Estimates, from a fitted model

# ML-estimated energy of formation [eV/atom]; ML-estimated thermal conductivity [W/(m K)]
Sb2S3O14, -1.44, 5.4
H2INaO, -1.20, 1.17
Al5Fe3O12, -2.80, 9.1
Gd1.5Al0.5O3, -3.74, 3.06
Sb2Se5, -0.17, 0.96
Mg3Sb1.3P0.7, -0.60, 1.65
Y2PbF8, -3.83, 1.63
WInN3, -0.15, 10.3
HfZrIn2TeO10, -2.50, 4.66
HfRh2, -0.74, 11.4
CsSr3Al6H25, -0.28, 2.56
rhombohedral Br6CdK4 [R-3c], -1.80, 0.62
NdS2Se, -1.54, 2.71
Zn2C [Fm-3m], 0.17, 13.8
Y6RuS12 [R-3], -1.98, 1.69
ScSb2, -0.70, 16.0
Sr2TePbO6, -2.15, 1.38
BrCl6Fe3K, -1.32, 0.97
CuAg2SO5, -0.98, 1.14
K2BiCl6, -1.53, 0.58
Ca6InN5, -0.91, 3.05
TiAs2SO10, -1.81, 2.67
cubic La2Sn2Te7 [Fd-3m], -0.94, 0.60
Te6Cu8Ge, -0.14, 1.12
CsGaH4 [Cmcm], -0.24, 1.73
hexagonal Pd5Si3 [P6_3/mcm], -0.65, 17.8
CoCu, 0.07, 106
AgClO2F2 [Cmcm], -0.53, 0.51
Y2MgH12S6Cl8, -1.05, 1.18
P4Pd, -0.32, 11.6
Cs2Rb3CdI4Br3, -1.67, 0.323
PdS4Zr2, -1.53, 2.14